Estimates for ideal, clean interfaces

formula  functional  remark  work of separation [J/m²]
film of YCo5(10-10) on Ni3Si(100)  surrogate r2SCAN+rVV10  -  4.2
film of ThIr5(0001) on Cu(111)  surrogate r2SCAN+rVV10  -  4.15
film of AcOBr(001) on SrAs(10-10)  surrogate r2SCAN+rVV10  -  0.28
P-3m1 PdTe2(0001) on Fm-3m CaSe(100)  surrogate r2SCAN+rVV10  this method failed a lab check: work of separation  0.38
film of GaP(110) on BaAu2O4(112)  surrogate r2SCAN+rVV10  -  2.4
film of Cr3Si(111) on Ir(100)  surrogate r2SCAN+rVV10  -  5.93
film of Ta(100) on Ca2Si(001)  surrogate r2SCAN+rVV10  this method failed a lab check: work of separation  1.9
film of HoRh(100) on ferroelectric orthorhombic ZrO2(100)  surrogate r2SCAN+rVV10  this method failed a lab check: work of separation  2.05
P-3m1 Ge2Sb2Te5(0001) on Fm-3m PbSe(111)  surrogate r2SCAN+rVV10  -  0.35
film of Ca(110) on SiS2(100)  surrogate r2SCAN+rVV10  this method failed a lab check: work of separation  0.52
Pm-3m UO3(110) on P63/mmc AgAlO2(10-10)  surrogate r2SCAN+rVV10  -  0.6
film of PtTe2(0001) on Ba2SnO4(001)  surrogate r2SCAN+rVV10  this method failed a lab check: work of separation  0.35
film of HfW2(100) on Ti2InN(0001)  surrogate r2SCAN+rVV10  -  4.61
film of AlInAs2(001) [zincblende (100)] on CrN(100)  surrogate r2SCAN+rVV10  -  1.08
film of Tl(0001) on RuAl(110)  surrogate r2SCAN+rVV10  -  2.03
film of Pd(111) on K2HgO2(110)  surrogate r2SCAN+rVV10  this method failed a lab check: work of separation  1.06
film of tetragonal MoO2(001) on Zr3GeO8(001)  surrogate r2SCAN+rVV10  this method failed a lab check: work of separation  2.73
film of TmAu(110) on GdScO3(001)  surrogate r2SCAN+rVV10  this method failed a lab check: work of separation  1.77
film of hexagonal C(0001) on MgAu(100)  surrogate r2SCAN+rVV10  -  0.81
P42/mnm TaO2(100) on P6/mmm SrPd5(10-10)  surrogate r2SCAN+rVV10  -  1.18
P4/nmm Bi2OS2(001) on P21/c La2Si2O7(001)  surrogate r2SCAN+rVV10  -  0.53
P6/mmm YB2(11-20) on Pm-3m PaIr3(110)  surrogate r2SCAN+rVV10  -  5.25
film of NiAl(110) on TlBiS2(10-14)  surrogate r2SCAN+rVV10  this method failed a lab check: work of separation  1.29
film of SrCaGe(001) on MgI2(0001)  surrogate r2SCAN+rVV10  -  0.28